Surrogate-model predictions

InGaZnO4 (space group P2/m), B on Ga's site next to interstitial F, an ordered alloy by ML-predicted HSE06 => Eb (neutral pair from neutral constituents, energy cost of separating the pair) 0.7 eV
α-quartz germanium dioxide, complex formed by a sulfur-on-oxygen substitution and an aluminum-on-germanium substitution by ML-predicted HSE06 (remark: shallow levels aren't counted) => (4+/3+) CTL above the VBM 0.31 eV
silicon (Si), complex formed by vanadium at an interstitial site and potassium at an interstitial site by estimated HSE06 (remark: shallow levels aren't counted) => (+/0) CTL below the CBM 0.12 eV
zinc-blende GaP (space group F-43m), F on P's site next to Zr on Ga's site by surrogate HSE06 (remark: shallow levels aren't counted) => (2+/+) CTL above the VBM 0.5 eV